{"formula": "R-3m PtCoO2(0001) on P3121 BiPO4(10-10)", "xc": "ML-r2SCAN+rVV10 with HSE06 band edges", "remark": "this method failed a lab check", "n-SBH [eV]": 2.47}
{"formula": "amorphous Sb₄₁S₂₇Ga₂₃Ge₉", "xc": "ML-r2SCAN+rVV10", "remark": "a learned potential made the glass", "Young's modulus E [GPa]": 43.7}
{"formula": "a-Ti₂Y₂O₇ in contact with GaSb", "xc": "ML-r2SCAN with hybrid band edges", "remark": "a learned potential made the glass; this method failed a lab check", "band offset CBM(insulator) − CBM(semiconductor) [eV]": 1.48}
{"formula": "YLuO3/SrZr0.25Ti0.75O3 on KTaO3(001)", "xc": "an ML model of a dielectric-dependent hybrid+SOC", "remark": "this method failed a lab check", "band offset VBM(first layer) − VBM(second layer) [eV]": 0.35}
{"formula": "ZrNbMoIr", "sg": "F-43m", "xc": "ML-DFT (r2SCAN)", "plasma frequency ω_p [eV]": 3.45}
{"formula": "amorphous Ge26Te30As11Se33", "xc": "ML-r2SCAN+D3", "remark": "a learned potential made the glass", "formation energy per atom [eV atom⁻¹]": -0.03}
{"formula": "LaIr₂Gd (001)", "sg": "P4/mmm", "xc": "ML-DFT (r2SCAN)", "E_surf [J m⁻²]": 1.17}
{"formula": "Dy₄In₂Te₃Se₂S₄ (101̄)", "sg": "C2/m", "xc": "ML-DFT (r2SCAN)", "E_surf [J m⁻²]": 0.37}
{"formula": "Mg3GaN3", "sg": "P63/m", "case": "Mg on Ga's site", "xc": "ML-hybrid DFT (HSE06)", "remark": "further charges may be stable", "(+1/0) thermodynamic transition level above the valence band edge [eV]": 0.08}
{"formula": "Sc₈Bi₃P₃S₂", "sg": "P6̄", "xc": "ML-r2SCAN+rVV10", "modulus of rigidity (G) [GPa]": 53}
{"formula": "orthorhombic NiSi(001) on tetragonal CuAl₂(101)", "xc": "ML-r2SCAN+rVV10", "remark": "this method failed a lab check", "ideal work of separation [J m⁻²]": 2.74}
{"formula": "a-HfO₂ with a Sb₃Hf metal gate, with 4.5 O/nm² at the interface", "xc": "ML-DFT (r2SCAN)", "remark": "a learned potential made the glass; this method failed a lab check", "effective work function (EWF) [eV]": 4.32}